{"formula": "trigonal AlPO4", "sg": "P3_121", "case": "F replacing O (F_O)", "xc": "ML-r²SCAN with HSE06 band edges", "remark": "further charges may be stable", "(+/0) level relative to the valence band maximum [eV]": 4.42}
{"formula": "tetragonal HgNa2O2", "sg": "I4/mmm", "case": "N replacing O (N_O)", "xc": "ML-HSE06 hybrid DFT", "remark": "further charges may be stable", "(+/0) level relative to the valence band maximum [eV]": 0.85}
{"formula": "orthorhombic CoGeTe", "sg": "Pbca", "case": "I replacing Te (I_Te)", "xc": "ML-r²SCAN with HSE06 band edges", "remark": "further charges may be stable", "(+/0) level relative to the valence band maximum [eV]": 0.67}
{"formula": "tetragonal Mg4RbP3", "sg": "P4/mmm", "case": "Se replacing P (Se_P)", "xc": "ML-HSE06 hybrid DFT", "remark": "further charges may be stable", "(+/0) level relative to the valence band maximum [eV]": 2.08}